Machine-learning estimates, not calculations

Compound; Symmetry; Case; Method; Remark; Result
4H-SiC; P63mc; vanadium (V, which isn't a vacancy) on Si's site next to Y on Si's site; surrogate HSE06; -; pairing energy for neutral pair from neutral constituents (positive if bound) 1.27 eV
ZnSe; -; S atom at an interstitial site with charge +2, zinc-blende; ML-r2SCAN; -; migration energy 0.83 eV
cuprite Cu2O; -; carbon atom occupying an oxygen site next to zinc substituting for copper; ML-HSE06; -; binding energy (positive if they attract) (C_O(-1) + Zn_Cu(0) → C_O–Zn_Cu(-1)) 1.44 eV
α-Al2O3; -; substitutional beryllium on the aluminum sublattice next to calcium substituting for aluminum; ML-HSE06; -; complex binding energy, Be_Al(+1) + Ca_Al(+1) → Be_Al–Ca_Al(+2) 0.88 eV
β-Si3N4; P63/m; C on the N sublattice directly beside As on the Si sublattice; ML-estimated HSE06; shallow levels aren't counted; ε(-2/-4) − E_V 5.75 eV
bixbyite In2O3; Ia-3; Li_i-Li_i complex; surrogate HSE06; -; binding energy in the neutral charge state -0.2 eV
CuAu-I ordered InGaAs2; P-4m2; complex of the Ca-on-In substitution and Fe occupying one In site at nearest-neighbour separation, an ordered alloy; estimated HSE06; shallow levels aren't counted; thermodynamic charge transition level (0/-1) from the valence band 0.11 eV
germanium; -; interstitial Be atom with an interstitial O atom as its nearest neighbour; surrogate HSE06; -; binding energy of the pair in charge state 0 0.67 eV
hexagonal La2O3; P-3m1; Ti_La-V_O complex; ML-HSE06; -; energy lowering upon pairing, Ti_La(+1) + v_O(+2) → Ti_La–v_O(+3) 0.43 eV
wurtzite BeO; -; first-neighbour pair formed by F on the O sublattice and interstitial Li; ML-predicted HSE06; -; binding energy for F_O(-1) + Li_i(+1) → F_O–Li_i(0) 2 eV
rutile SnO2; -; Be_Sn-S_O pair; ML-predicted HSE06; -; binding energy (positive if they attract) (Be_Sn(-2) + S_O(0) → Be_Sn–S_O(-2)) 0.91 eV
wurtzite GaN; -; first-neighbour pair formed by As at a site normally held by N and F on the N sublattice; ML-predicted HSE06; -; binding energy (Fermi level at mid-gap) 0.21 eV